Surrogate-model predictions

YZn(100) [Pm-3m]/LiF(100) [Fm-3m] junction; surrogate r2SCAN+rVV10 (remark: this method failed a lab check: work of separation); work of separation per unit area: 0.43 J/m2
Hf5Si3(0001) [P63/mcm]/ZrRh3(100) [Pm-3m] junction; surrogate r2SCAN+rVV10; work of separation per unit area: 5.45 J/m2
ZnSiO3(100) [C2/c]/C(111) [Fd-3m] junction; surrogate r2SCAN+rVV10; work of separation per unit area: 1.47 J/m2
I4/mmm CaO2(001) on I41/a CaMoO4(001); surrogate r2SCAN+rVV10; work of separation per unit area: 0.52 J/m2
NdGa2(0001) [P6/mmm]/Ag2BaSnSe4(010) [I222] junction; surrogate r2SCAN+rVV10 (remark: this method failed a lab check: work of separation); work of separation per unit area: 2.35 J/m2
P-421c Pd4Se(001) on P213 PdGa(100); surrogate r2SCAN+rVV10; work of separation per unit area: 3.31 J/m2
PtCoO2(0001) [R-3m]/Sn(110) [I41/amd] junction; surrogate r2SCAN+rVV10; work of separation per unit area: 4.05 J/m2
R-3m RbDyO2(10-14) on Fm-3m ZrO2(110); surrogate r2SCAN+rVV10; work of separation per unit area: 1.77 J/m2